Estimated by a model fitted to DFT

monoclinic HfO2 (P21/c), Al on Hf's site next to Fe on Hf's site; estimated HSE; complex binding energy (energy cost of separating the pair) for (Al_Hf–Fe_Hf)[+] formed from Al_Hf[0] + Fe_Hf[+]: 0.55 eV
GaN, complex formed by a F interstitial and a vanadium interstitial; surrogate HSE; complex binding energy (energy cost of separating the pair) for (Fᵢ–vanadiumᵢ)[2+] formed from Fᵢ[-] + vanadiumᵢ[3+]: 1.92 eV
4H-CSi (P6₃mc, No. 186), complex formed by a Si vacancy and a Cu interstitial; ML-predicted HSE; complex binding energy (energy cost of separating the pair) for Fermi energy at the conduction band edge: 3.62 eV
Si, complex formed by an In substitutional and a Mn interstitial; ML-estimated HSE; complex binding energy (energy cost of separating the pair) for (In_Si–Mnᵢ)[0] formed from In_Si[-] + Mnᵢ[+]: 0.71 eV
theta-Al₂O₃, complex formed by a Cl-on-O substitution and a Zn-on-Al substitution; ML-HSE; complex binding energy (energy cost of separating the pair) for neutral defects: 6.74 eV
alpha-quartz SiO2 (P3221), F on O's site next to interstitial Cu; surrogate HSE; complex binding energy (energy cost of separating the pair) for Fermi energy at the valence band edge: -1.83 eV
monoclinic ZrO2 (P21/c), Al on Zr's site next to interstitial Li; ML-predicted HSE; complex binding energy (energy cost of separating the pair) for Fermi energy at mid-gap: 1 eV